Machine-learning estimates, not calculations

Q: What does estimated r2SCAN+rVV10 give for Cmcm Nb2B3(010) on P63/mmc Ru(0001)?
A: The ideal work of separation (W_sep) is 4.81 J m⁻².

Task: estimate the estimated r2SCAN+rVV10 result for I41md NbP(001) on Cmcm ZrSi2(001).
Answer: ideal work of separation (W_sep) 3.71 J m⁻²

Q: What does estimated r2SCAN+rVV10 give for YB12(111) (Fm-3m) with a ZrB12(111) (Fm-3m) overlayer?
A: The ideal work of separation (W_sep) is 5.56 J m⁻².

Task: estimate the estimated r2SCAN+rVV10 result for Mg2PN3(100) (Cmc2_1) with a Pt3Ge(101) (I4/mcm) overlayer (remark: this method failed a lab check: work of separation).
Answer: ideal work of separation (W_sep) 1.68 J m⁻²

Task: estimate the estimated r2SCAN+rVV10 result for LaRu2(110) (Fd-3m) with a CuTe(001) (Pmmn) overlayer.
Answer: ideal work of separation (W_sep) 1.87 J m⁻²

Task: estimate the estimated r2SCAN+rVV10 result for I41md NbP(001) on P4/mmm MnIr(110).
Answer: ideal work of separation (W_sep) 4.34 J m⁻²

Q: What does estimated r2SCAN+rVV10 give for ZrH2(101) (I4/mmm) with a NiSi(011) (Pnma) overlayer?
A: The ideal work of separation (W_sep) is 2.44 J m⁻².

Q: What does estimated r2SCAN+rVV10 give for SiGe(110) (F-43m) with a HfB2(0001) (P6/mmm) overlayer (remark: this method failed a lab check: work of separation)?
A: The ideal work of separation (W_sep) is 3.99 J m⁻².

Q: What does estimated r2SCAN+rVV10 give for BaSnF6(11-20) (R-3) with an Au(111) (Fm-3m) overlayer (remark: this method failed a lab check: work of separation)?
A: The ideal work of separation (W_sep) is 0.37 J m⁻².

Q: What does estimated r2SCAN+rVV10 give for Fd-3m LuRh2(110) on P-3m1 Cs2PtC2(10-10) (remark: this method failed a lab check: work of separation)?
A: The ideal work of separation (W_sep) is 0.82 J m⁻².

Task: estimate the estimated r2SCAN+rVV10 result for Li2Te(111) (Fm-3m) with a Bi2GeO5(100) (Cmc2_1) overlayer.
Answer: ideal work of separation (W_sep) 0.74 J m⁻²

Q: What does estimated r2SCAN+rVV10 give for Pm-3m TaIr3(111) on P63/mmc Ti3SiC2(0001)?
A: The ideal work of separation (W_sep) is 5.64 J m⁻².

Q: What does estimated r2SCAN+rVV10 give for Co2MnGa(110) (Fm-3m) with a Zr(0001) (P6_3/mmc) overlayer?
A: The ideal work of separation (W_sep) is 4.26 J m⁻².

Q: What does estimated r2SCAN+rVV10 give for V3S(100) (I-42m) with a V3Si(100) (Pm-3n) overlayer?
A: The ideal work of separation (W_sep) is 4.87 J m⁻².

Q: What does estimated r2SCAN+rVV10 give for ZnGeO3(0001) (R-3) with a MoO2(100) (P2_1/c) overlayer (remark: this method failed a lab check: work of separation)?
A: The ideal work of separation (W_sep) is 0.77 J m⁻².

Q: What does estimated r2SCAN+rVV10 give for Cu2ZnSiTe4(001) (I-42m) with a LiI(100) (Fm-3m) overlayer?
A: The ideal work of separation (W_sep) is 0.45 J m⁻².

Q: What does estimated r2SCAN+rVV10 give for InN(10-10) (P6_3mc) with a Sn(101) (I4_1/amd) overlayer (remark: this method failed a lab check: work of separation)?
A: The ideal work of separation (W_sep) is 1.54 J m⁻².

Q: What does estimated r2SCAN+rVV10 give for R-3 CrGeTe3(0001) on R-3m YOF(0001)?
A: The ideal work of separation (W_sep) is 0.37 J m⁻².

Task: estimate the estimated r2SCAN+rVV10 result for I4/mcm Mo5Si3(110) on P-6m2 WN(0001).
Answer: ideal work of separation (W_sep) 5.85 J m⁻²

Task: estimate the estimated r2SCAN+rVV10 result for C2/m NbAs2(20-1) on P-3m1 BaMg2As2(10-11) (remark: this method failed a lab check: work of separation).
Answer: ideal work of separation (W_sep) 0.85 J m⁻²

Task: estimate the estimated r2SCAN+rVV10 result for R-3m BaSiF6(10-10) on I-42d SiO2(001).
Answer: ideal work of separation (W_sep) 0.78 J m⁻²

Q: What does estimated r2SCAN+rVV10 give for Pd3Sn(111) (Pm-3m) with a Pt3Si(11-1) (C2/m) overlayer?
A: The ideal work of separation (W_sep) is 3.43 J m⁻².

Task: estimate the estimated r2SCAN+rVV10 result for V2MoO8(010) (Cmm2) with a CaGa2As2(10-14) (R-3m) overlayer.
Answer: ideal work of separation (W_sep) 1.62 J m⁻²

Task: estimate the estimated r2SCAN+rVV10 result for TiB2(10-12) (P6/mmm) with a Zn(0001) (P6_3/mmc) overlayer.
Answer: ideal work of separation (W_sep) 2.64 J m⁻²